Surrogate-model predictions

Q: What does ML-predicted hybrid DFT (HSE06) give for the F-Si pair (F_i–Si_Hf) in ferroelectric orthorhombic HfO2?
A: The pairing energy (energy released on pairing) for Si_Hf[+] + F_i[0] -> (Si_Hf–F_i)[+] is 0.73 eV.

Q: What does estimated hybrid DFT (HSE06) give for Be on Si's site next to Pd on Si's site in 3C-SiC (F-43m) (remark: shallow levels aren't counted)?
A: The trap depth E_c − E_t (0/-) is 1.39 eV.

Task: estimate the ML-predicted hybrid DFT (HSE06) result for the Si-Ni pair (Si_i–Ni_i) in Si.
Answer: pairing energy (energy released on pairing) for Ni_i[0] + Si_i[0] -> (Ni_i–Si_i)[0] 0.79 eV

Task: estimate the ML-hybrid DFT (HSE06) result for the Hf-Ba pair (Hf_Zr–Ba_Zr) in baddeleyite (ZrO2).
Answer: pairing energy (energy released on pairing) for Ba_Zr[+] + Hf_Zr[0] -> (Ba_Zr–Hf_Zr)[+] 0 eV

Task: estimate the surrogate hybrid DFT (HSE06) result for the Y-W pair (Y_Al–W_Al) in AlN.
Answer: pairing energy (energy released on pairing) for W_Al[2-] + Y_Al[0] -> (W_Al–Y_Al)[2-] 0.5 eV

Q: What does estimated hybrid DFT (HSE06) give for the vacancy-Cu pair (Vac_Al–Cu_Al) in sapphire (Al2O3)?
A: The pairing energy (energy released on pairing) for Cu_Al[-] + Vac_Al[2-] -> (Cu_Al–Vac_Al)[3-] is 0.14 eV.

Task: estimate the ML-predicted hybrid DFT (HSE06) result for the O-Cl pair (O_i–Cl_i) in GaN.
Answer: pairing energy (energy released on pairing) for E_F at midgap 0.94 eV

Q: What does ML-estimated hybrid DFT (HSE06) give for the Zr-I pair (Zr_Ga–I_As) in GaAs?
A: The pairing energy (energy released on pairing) for I_As[0] + Zr_Ga[+] + 2 e⁻ -> (I_As–Zr_Ga)[-] is 0.4 eV.

Q: What does estimated hybrid DFT (HSE06) give for the O-Mn pair (O_N–Mn_Si) in β-Si3N4?
A: The pairing energy (energy released on pairing) for Mn_Si[0] + O_N[+] -> (Mn_Si–O_N)[+] is 0.56 eV.

Q: What does surrogate hybrid DFT (HSE06) give for interstitial C next to interstitial vanadium (V, which isn't a vacancy) in α-quartz SiO2 (P3221)?
A: The pairing energy (energy released on pairing) for C_i[+] + vanadium_i[+] -> (C_i–vanadium_i)[2+] is 0.72 eV.

Task: estimate the ML-predicted hybrid DFT (HSE06) result for the Cl-Fe pair (Cl_i–Fe_Zn) in ZnTe.
Answer: pairing energy (energy released on pairing) for Fe_Zn[0] + Cl_i[-] -> (Fe_Zn–Cl_i)[-] 0.26 eV

Task: estimate the ML-estimated DFT (r2SCAN) result for Cl hopping between interstitial positions in MgO (+3 charge state).
Answer: migration barrier 1.77 eV

Q: What does ML-predicted hybrid DFT (HSE06) give for the P-Ag pair (P_Zn–Ag_Ga) in InGaZnO4 (P2/m, monoclinic) (ordered alloy)?
A: The pairing energy (energy released on pairing) for Ag_Ga[2-] + P_Zn[+] -> (Ag_Ga–P_Zn)[-] is 1.07 eV.

Q: What does ML-hybrid DFT (HSE06) give for O on C's site next to Te on C's site in C (Fd-3m) (remark: shallow levels aren't counted)?
A: The trap level E_t − E_v (-/2-) is 5.11 eV.

Task: estimate the ML-predicted hybrid DFT (HSE06) result for the P-Al pair (P_Zn–Al_Zn) in ZnO.
Answer: pairing energy (energy released on pairing) for E_F at midgap -1.33 eV

Task: estimate the ML-DFT (r2SCAN) result for N hopping between interstitial positions in β-Ga2O3 (C2/m, monoclinic) (neutral).
Answer: migration barrier 1.23 eV

Q: What does surrogate hybrid DFT (HSE06) give for Sb migration by the interstitial mechanism in MoS2 (P63/mmc) (bulk 2H, charge +1)?
A: The migration barrier is 0.81 eV.

Task: estimate the ML-estimated hybrid DFT (HSE06) result for Ge on Ti's site next to Zn on Ti's site in rutile TiO2 (P42/mnm).
Answer: pairing energy (energy released on pairing) for Ge_Ti[0] + Zn_Ti[+] -> (Ge_Ti–Zn_Ti)[+] 0.16 eV